Task: estimate the ML-HSE06+SOC result for the junction between Al0.375In0.625P and Ge0.53125Si0.46875, (001) orientation, at the in-plane lattice constant of GaAs (remark: this method failed a lab check).
Answer: electron barrier from the first layer into the second -0.43 eV

Q: What does ML-HSE06+SOC give for the junction between Mg0.875Hg0.125Te and magnesium telluride, (001) orientation, at the in-plane lattice constant of CdTe (remark: this method failed a lab check)?
A: The electron barrier from the first layer into the second is 0.43 eV.

Task: estimate the ML-HSE06+SOC result for the junction between Ga0.75In0.25As and Al0.875Ga0.125As0.9375Sb0.0625, (001) orientation, at the in-plane lattice constant of AlAs0.875Sb0.125 (remark: this method failed a lab check).
Answer: electron barrier from the first layer into the second 0.51 eV

Q: What does ML-HSE06+SOC give for the junction between Zn0.875Hg0.125Se and aluminum phosphide, (001) orientation, at the in-plane lattice constant of GaAs (remark: this method failed a lab check)?
A: The electron barrier from the first layer into the second is -0.02 eV.

Task: estimate the ML-HSE06+SOC result for Si0.5625Ge0.4375/Ge on Si0.125Ge0.875(110) (remark: this method failed a lab check).
Answer: electron barrier from the first layer into the second 0.17 eV

Task: estimate the ML-HSE06+SOC result for the junction between Ga0.8125Al0.1875N and Mg0.1875Cd0.25Zn0.5625O, (10−10) orientation, at the in-plane lattice constant of AlN (remark: this method failed a lab check).
Answer: electron barrier from the first layer into the second -0.92 eV

Q: What does ML-HSE06+SOC give for the junction between gallium phosphide and Al0.6875Ga0.3125As0.875P0.125, (001) orientation, at the in-plane lattice constant of GaP (remark: this method failed a lab check)?
A: The electron barrier from the first layer into the second is -0.38 eV.

Task: estimate the ML-HSE06+SOC result for the junction between zinc selenide and Ga0.5625Al0.4375As, (001) orientation, at the in-plane lattice constant of GaAs (remark: this method failed a lab check).
Answer: electron barrier from the first layer into the second 0.34 eV

Q: What does ML-HSE06+SOC give for the junction between Ga0.875In0.125Sb and In0.375Al0.625As0.375Sb0.625, (001) orientation, at the in-plane lattice constant of GaSb (remark: this method failed a lab check)?
A: The electron barrier from the first layer into the second is 0.25 eV.

Task: estimate the ML-HSE06+SOC result for In0.75Al0.25P0.9375Sb0.0625/Cd0.375Mg0.625S0.875Te0.125 on Cd0.25Mg0.75Se(110) (remark: this method failed a lab check).
Answer: electron barrier from the first layer into the second 0.15 eV

Q: What does ML-HSE06+SOC give for the junction between Ge0.28125Si0.71875 and silicon, (001) orientation, at the in-plane lattice constant of Ge (remark: this method failed a lab check)?
A: The electron barrier from the first layer into the second is -0.22 eV.

Task: estimate the ML-HSE06+SOC result for the junction between indium antimonide and In0.8125Al0.1875As0.3125Sb0.6875, (001) orientation, at the in-plane lattice constant of InAs0.3125Sb0.6875 (remark: this method failed a lab check).
Answer: electron barrier from the first layer into the second -0.13 eV

Q: What does ML-HSE06+SOC give for the junction between Ge0.75Si0.25 and Ge0.125Si0.875, (001) orientation, at the in-plane lattice constant of Si0.8125Ge0.1875 (remark: this method failed a lab check)?
A: The electron barrier from the first layer into the second is -0.29 eV.

Q: What does ML-HSE06+SOC give for the junction between Ge0.9375Si0.0625 and Mg0.125Zn0.875Se, (001) orientation, at the in-plane lattice constant of Si0.75Ge0.25 (remark: this method failed a lab check)?
A: The electron barrier from the first layer into the second is -0.03 eV.

Task: estimate the ML-HSE06+SOC result for In0.5625Al0.1875Ga0.25As0.625P0.375/In0.875Al0.125As0.0625P0.9375 on InP(001) (remark: this method failed a lab check).
Answer: electron barrier from the first layer into the second 0.11 eV

Q: What does ML-HSE06+SOC give for the junction between Al0.6875In0.3125N and indium phosphide, (0001) orientation, at the in-plane lattice constant of GaN (remark: this method failed a lab check)?
A: The electron barrier from the first layer into the second is -0.22 eV.

Task: estimate the ML-HSE06+SOC result for InAs/In0.4375Al0.25Ga0.3125As0.1875Sb0.8125 on GaSb(001) (remark: this method failed a lab check).
Answer: electron barrier from the first layer into the second 0.85 eV

Task: estimate the ML-HSE06+SOC result for the junction between Ga0.125In0.875As and aluminum phosphide, (001) orientation, at the in-plane lattice constant of InP (remark: this method failed a lab check).
Answer: electron barrier from the first layer into the second 0.42 eV

Q: What does ML-HSE06+SOC give for the junction between In0.0625Al0.9375As0.875Sb0.125 and In0.9375Ga0.0625As0.625P0.375, (001) orientation, at the in-plane lattice constant of GaAs (remark: this method failed a lab check)?
A: The electron barrier from the first layer into the second is -0.55 eV.

Q: What does ML-HSE06+SOC give for the junction between GaSb0.4375As0.5625 and InP0.1875As0.8125, (110) orientation, at the in-plane lattice constant of AlAs0.375P0.625 (remark: this method failed a lab check)?
A: The electron barrier from the first layer into the second is -0.55 eV.

Task: estimate the ML-HSE06+SOC result for the junction between Al0.75In0.25P and Mg0.75Hg0.25S, (001) orientation, at the in-plane lattice constant of GaAs (remark: this method failed a lab check).
Answer: electron barrier from the first layer into the second -0.29 eV

Task: estimate the ML-HSE06+SOC result for InAs0.4375P0.5625/InP on MgSe(001) (remark: this method failed a lab check).
Answer: electron barrier from the first layer into the second 0.21 eV

Q: What does ML-HSE06+SOC give for the junction between Ga0.5625In0.4375As and Al0.625In0.375As0.625Sb0.375, (110) orientation, at the in-plane lattice constant of InP (remark: this method failed a lab check)?
A: The electron barrier from the first layer into the second is 0.83 eV.

Task: estimate the ML-HSE06+SOC result for the junction between AlSb0.125P0.875 and gallium arsenide, (001) orientation, at the in-plane lattice constant of GaP0.8125Sb0.1875 (remark: this method failed a lab check).
Answer: electron barrier from the first layer into the second 0.38 eV